1. Se-Ga-Si glass (31 at.% Ga and 6 at.% Si, balance Se): an ML model of a learned potential mass density ρ_m 4.25 g/cm3
2. titanium tantalum silicon oxide glass (Ti0.67Ta0.17Si0.16O2.085): an ML model of a learned potential mass density ρ_m 4.46 g/cm3
3. silicon scandium yttrium magnesium oxide glass (Si0.37Sc0.31Y0.19Mg0.13O1.62): an ML model of a learned potential mass density ρ_m 3.51 g/cm3
4. Te-Al-Ta-O glass (cation ratio Te:Al:Ta = 76:17:7): an ML model of a learned potential mass density ρ_m 4.62 g/cm3
5. Se-Ge-Si-S glass (37 at.% Ge, 4 at.% Si and 4 at.% S, balance Se): an ML model of a learned potential mass density ρ_m 4.22 g/cm3
6. Al-Ta-Ge-O glass (cation ratio Al:Ta:Ge = 76:19:5): an ML model of a learned potential mass density ρ_m 4.24 g/cm3
7. Sr21.5Si20.2Ti2.2O35.3N20.7 glass: an ML model of a learned potential mass density ρ_m 3.76 g/cm3
8. As-Te-Ge glass (42 at.% Te and 13 at.% Ge, balance As): an ML model of a learned potential mass density ρ_m 5.11 g/cm3
9. Si33.4Ti2.1O51.6N12.9 glass: an ML model of a learned potential mass density ρ_m 2.45 g/cm3
10. Si21.3Y15.7Al3.2O37.7N22.1 glass: an ML model of a learned potential mass density ρ_m 3.86 g/cm3
11. amorphous Ta69Sb22Y9 oxide: an ML model of a learned potential mass density ρ_m 5.95 g/cm3
12. amorphous Y47Te32Al21 oxide: an ML model of a learned potential mass density ρ_m 4.72 g/cm3